According to an ML model of a dielectric-dependent hybrid + spin-orbit coupling, Ba0.5Ca0.5SnO3/Sr0.5Ca0.5Sn0.25Ti0.75O3 on LaScO3(001) (remark: this method failed a lab check) has a conduction-band edge of Sr0.5Ca0.5Sn0.25Ti0.75O3 above that of Ba0.5Ca0.5SnO3 of 0.43 eV.
At the ML-r2SCAN level, BaZn2GaIrAu4 (Cm) shows an estimated electronic band gap of 0.00 eV.
At the ML-r²SCAN with HSE06 band edges level, a substitutional K impurity at the Ba site in Ba6SnNb4O18 (R-3m) (under the most favorable growth conditions for the defect) (remark: further charges may be stable) shows a formation energy for EF in the middle of the band gap of -0.08 eV.
At the ML-r²SCAN+rVV10 with HSE06 band edges level, R-3 Pd20Te7(01-12) on P63mc AlN(10-10) (remark: this method failed a lab check) shows a φBn of 3.33 eV.
According to ML-r²SCAN+rVV10 with HSE06 band edges, antisite S on the Zr sublattice in Ra3Zr2S7 (I4/mmm) (remark: further charges may be stable) has a (0/+1) CTL above the VBM of 0.61 eV.
At the ML-r2SCAN level, KGd4Sn3Br8 (Pm) shows a bulk elastic modulus of 15.8 GPa.
According to ML-r²SCAN+rVV10, NbHg2GePdSe9 (P1) has a modulus of rigidity of 14.0 GPa.
At the ML-r²SCAN+rVV10 level, melt-quenched amorphous Ta2O5–P2O5–La2O3 (56 mol% Ta2O5, 23 mol% P2O5, 21 mol% La2O3) (remark: a learned potential made the glass) shows a Young's modulus of 72 GPa.
According to ML-r2SCAN, YAuZnIn (F-43m) has an estimated electronic band gap of 0.00 eV.
At the ML-r2SCAN level, Mo2B on ZnS(001) shows an energy per unit interface area of 1.60 J m⁻².
According to ML-r²SCAN+rVV10, a film of NbN(10-10) [P-6m2] on CoGe(001) [C2/m] (remark: this method failed a lab check) has an interfacial work of separation of 2.73 J m⁻².
At the ML-r2SCAN level, AgHg (P4/mmm) shows a bulk elastic modulus of 75 GPa.
At the ML-r²SCAN with HSE06 band edges level, an Y self-interstitial in CaY4Si3O13 (P21/c) (under the most favorable growth conditions for the defect) (remark: further charges may be stable) shows a formation energy for EF in the middle of the band gap of 2.00 eV.
According to ML-r²SCAN+rVV10, melt-quenched amorphous B13C42H24N21 (ρ = 3.118 g/cm³) (remark: a learned potential made the glass) has a formation energy relative to the pure elements of 0.07 eV per atom.
At the ML-r²SCAN+rVV10 level, melt-quenched amorphous B24C58H8N10 (ρ = 2.664 g/cm³) (remark: a learned potential made the glass) shows a Young's modulus of 394 GPa.
At the ML-r2SCAN level, the Ag2Mg3Ga2S2Cl6 (001) surface (P-1) shows a γ_surf of 0.08 J m⁻².
According to ML-r2SCAN, La4BiO7 (P21) has a modulus of rigidity of 34.1 GPa.
At the ML-r2SCAN level, RbAlP2O7 (P21/c) shows an average electron effective mass of 0.50 m₀.
According to ML-r²SCAN+rVV10, the Zn2GaAsN4 (010) surface (Pmn21) has a VBM depth below vacuum of 5.57 eV.
At the ML-r2SCAN level, LaAu2Ca2 (P4/nmm) shows a bulk elastic modulus of 48.3 GPa.
At the ML-r²SCAN+rVV10 level, melt-quenched amorphous P0.86W0.14O1.23N0.89 (remark: a learned potential made the glass) shows a Young's modulus of 106 GPa.
At the ML-r2SCAN level, Cs9NbAg7 (P-6m2) shows a plasma energy ħω_p of 1.46 eV.
According to ML-r2SCAN, Pt6TlGa5 (P-62m) has a bulk elastic modulus of 145 GPa.
At the ML-r2SCAN level, Sn2Os(CN)6 (P-31m) (remark: without LO-TO splitting) shows a maximum zone-center phonon frequency (no LO-TO splitting) of 2204 cm-1.
At the ML-r²SCAN+rVV10 on a learned potential's paths level, V_Ge migration in GeSb4Se7 (P-3m1) (ion charge: 2, path: the easiest) shows a diffusion barrier of 1.38 eV.
At the ML-HSE06 level, Ba7Cu8MnO16 (C2/m) shows an estimated electronic band gap of 2.18 eV.
At the ML-r2SCAN level, Fe3Co3SiGePb2 (I4mm) shows a modulus of rigidity of 39.4 GPa.
At the ML-r²SCAN+rVV10 level, Ra4GeI4 (C2/m) shows a hole mass of 2.26 m₀.
At the ML-r²SCAN+rVV10 level, CsTl3Sn4Sb6 (P-1) shows an isotope-pure κph at T = 300 K, averaged over directions (BTE, r2SCAN) of 0.35 W/m·K.
At the ML-r²SCAN+rVV10 level, (NH4)4CdBr6 (P4/mnc) shows an estimated electronic band gap of 3.36 eV.
According to ML-r2SCAN, a solid solution of chlorine in titanium at a temperature of 400 K has an intergranular segregation free energy of -0.43 eV.
According to ML-r²SCAN+rVV10, La2CoZnSb (P4/mmm) has an enthalpy of formation of -0.60 eV per atom.